Output of a DFT surrogate for real and hypothetical materials.

HfRh/diamond(111) Schottky junction by ML-r²SCAN => interface energy 2.7 J/m²
Hf3GeN(130) surface (space group Cmcm, No. 63) by ML-r²SCAN => adsorption energy of CO by r2SCAN -2.6 eV
Ba2TiO3 (space group Immm), neutral O vacancy, O-rich by ML-r²SCAN => formation energy 6.3 eV
V8GaC4 (space group C2/m, No. 12) by ML-r²SCAN => shear modulus 92 GPa
LaAl12O19 (space group P63mc), (11-21) surface by ML-r²SCAN => adsorption energy of H by r2SCAN -0.9 eV
ScRhF6 (space group R-3, No. 148), tellurium-on-fluorine substitution by ML-HSE (remark: further charges may be stable) => transition level above valence band (0/-1) 3.3 eV
interface of LaScO3 with BaGe0.75Ti0.25O3, pseudomorphic on SrTiO3(001) by an ML model of a dielectric-dependent hybrid + spin-orbit coupling (remark: this method failed a lab check) => hole barrier from the first layer into the second 0.1 eV
Ti3PdAl4(104) surface (space group P4/mmm, No. 123) by an ML model of the study of adsorption in HSE06 (starting from r2SCAN's structures) => adsorption energy of H by HSE06 -1.1 eV